ML estimates for possibly hypothetical materials

According to ML-r²SCAN, quasi-harmonic to first order, ordered AlAs0.25P0.75 (P-43m) has an average linear CTE at 300 K (r2SCAN) of 4 ×10⁻⁶ K⁻¹.

According to ML-r²SCAN, quasi-harmonic to first order, Hf3N2C2 (R-3m) has an average linear CTE at 300 K (r2SCAN) of 6 ×10⁻⁶ K⁻¹.

According to ML-r²SCAN+rVV10, quasi-harmonic to first order, Cs5NpS6 (P1) has an average linear CTE at 300 K (r2SCAN) of 27 ×10⁻⁶ K⁻¹.

According to ML-r²SCAN, ordered Hf0.5Zr0.5O2 (I4_1/amd) has an αV/3 at 300 K of 6 ×10⁻⁶ K⁻¹.

At the ML-r²SCAN, quasi-harmonic to first order level, TlBaO3 (Pm-3m) shows an average linear CTE at 300 K (r2SCAN) of 19 ×10⁻⁶ K⁻¹.

At the ML-r²SCAN, quasi-harmonic to first order level, Pb3CdGe4O14 (R-3m) shows an average linear CTE at 300 K (r2SCAN) of 9 ×10⁻⁶ K⁻¹.

According to ML-r²SCAN, SrAgAs (P6_3/mmc) has an αV/3 at 300 K of 16 ×10⁻⁶ K⁻¹.

At the ML-r²SCAN, quasi-harmonic to first order level, Ba3Li4SiGeN6 (P-1) shows an average linear CTE at 300 K (r2SCAN) of 14 ×10⁻⁶ K⁻¹.

According to ML-r²SCAN, BaAl4Fe2PbO10 (P-1) has an αV/3 at 300 K of 7 ×10⁻⁶ K⁻¹.

At the ML-r²SCAN, quasi-harmonic to first order level, TiB (P-1) shows an average linear CTE at 300 K (r2SCAN) of 6 ×10⁻⁶ K⁻¹.

At the ML-r²SCAN, quasi-harmonic to first order level, ZrMn2BC (Cmcm) shows an average linear CTE at 300 K (r2SCAN) of 7 ×10⁻⁶ K⁻¹.

According to ML-r²SCAN, quasi-harmonic to first order, Ca10LaTi3BO19 (P2_12_12) has an average linear CTE at 300 K (r2SCAN) of 10 ×10⁻⁶ K⁻¹.

According to ML-r²SCAN, quasi-harmonic to first order, SrIrO3 (Pnma) has an average linear CTE at 300 K (r2SCAN) of 7 ×10⁻⁶ K⁻¹.

At the ML-r²SCAN level, HfCu2Sn2 (I4/mmm) shows an αV/3 at 300 K of 16 ×10⁻⁶ K⁻¹.

At the ML-r²SCAN, quasi-harmonic to first order level, YTiZn3Ge2Au8 (Cmmm) shows an average linear CTE at 300 K (r2SCAN) of 17 ×10⁻⁶ K⁻¹.

At the ML-r²SCAN, quasi-harmonic to first order level, MgCa3O4 (R-3m) shows an average linear CTE at 300 K (r2SCAN) of 13 ×10⁻⁶ K⁻¹.